Ni$_{5}$ZrTi$_{4}$O$_{15}$ (space group P4/mmm) / ML-r²SCAN shifted to the HSE06 gap / n$_{c}$(589 nm): 2.26
Sr$_{2}$CaNiO$_{4}$ (space group R$\bar{3}$c) / ML-HSE06 / maximum magnetic moment on an individual atom: 1.65 μ_B
GeS2 (space group I41/acd) / ML-r²SCAN+rVV10 / energy separation ΔE to the next valence band: 0.001 eV
KDy$_{2}$Mn$_{2}$TeO$_{8}$ (space group P$\bar{1}$) / ML-r²SCAN+U / Debye temperature from the mean phonon frequency: 600 K